Calculated results with some random noise added

[approximate r2SCAN] GaP (F-43m), Sn migration by the interstitial mechanism, zinc-blende, charge +2: migration barrier in all three dimensions = 1.71 eV
[approximate HSE06] lithium metatantalate (LiTaO3) (R3c), phosphorus diffusing interstitially, rhombohedral, q = +5 (remark: In r2SCAN a form with the displaced host atom further from the guest, or the host further rearranged, lies up to 1.1 eV below the lowest compact form; The lowest form's or the saddle's largest moves, in the smaller cell and then in HSE06, add up to over 0.8 Å, so HSE06's value is less sure): migration barrier in all three dimensions = 2.69 eV
[approximate r2SCAN] yttrium(III) fluoride (YF3) (Pnma), carbon diffusing interstitially, orthorhombic, q = -2, unpaired electrons: 2: migration barrier height along [0 0 1] = 1.1 eV
[approximate r2SCAN] carborundum (SiC) (F-43m), V_{Si}-mediated Te_{Si} diffusion, 3C, q = +1, unpaired electrons: 1: migration barrier in all three dimensions = 5.7 eV
[approximate r2SCAN] SiGe (F-43m), indium diffusing interstitially, ordered zinc-blende, q = +1 (remark: In r2SCAN the search met a form with two or more host atoms on other elements' sites, 1.3 eV under the path's top): migration barrier in all three dimensions = 1.07 eV
[approximate r2SCAN] diindium trioxide (In2O3) (Ia-3), antimony diffusing interstitially, bixbyite, q = +5 (remark: In r2SCAN a form with the displaced host atom further from the guest, or the host further rearranged, lies up to 1.4 eV below the lowest compact form): migration barrier in all three dimensions = 1.81 eV
[approximate r2SCAN] moly disulfide (MoS2) (P63/mmc), germanium diffusing interstitially, bulk 2H, q = +2 (remark: r2SCAN's barrier changed by -0.16 eV from the smaller supercell to the larger, so it may not be converged in the cell's size): migration barrier within the (0 0 1) plane = 1.06 eV
[approximate r2SCAN] zinc monosulfide (ZnS) (F-43m), tungsten diffusing interstitially, zinc-blende, q = 0 (remark: The program warned of excitonic_instability at the lowest form or on the highest hop, so an electronic state may not be the lowest; At the highest saddle the closed shell isn't the lowest electronic state; If the spin changes on the way, to 4 unpaired electrons, the barrier in r2SCAN could be as low as 0.61 eV; If the spin changes on the way, to 4 unpaired electrons, the barrier in HSE06 could be as low as 0.64 eV; If the spin changes on the way, to 2 unpaired electrons, the barrier in r2SCAN in the smaller cell could be as low as 0.98 eV): migration barrier in all three dimensions = 0.97 eV
[approximate r2SCAN] Y3Al5O12 (Ia-3d), Ni migration by the interstitial mechanism, garnet, charge +2, unpaired electrons: 2: migration barrier in all three dimensions = 0.77 eV
[approximate r2SCAN] elemental silicon (Si), zinc diffusing interstitially, q = +2: migration barrier in all three dimensions = 0.09 eV
[approximate r2SCAN] aluminium nitride (AlN), gallium diffusing interstitially, q = +1: migration barrier within the (0 0 1) plane = 0.21 eV
[approximate r2SCAN] nickel disilicide (NiSi2) (Fm-3m), V_{Ni}-mediated In_{Ni} diffusion, fluorite-type (remark: In r2SCAN the search met a form with two or more host atoms on other elements' sites, 3.3 eV under the path's top): migration barrier in all three dimensions = 3.8 eV